Estimates from a network trained on simulations for possibly hypothetical materials

We ran ML-r2SCAN+rVV10 with HSE06 band edges on tetragonal Ta2Se (001) deposited on hexagonal AlN (0001)A, coincidence cell 2 (remark: this method failed a lab check) and found that its electron injection barrier is 2.6 eV.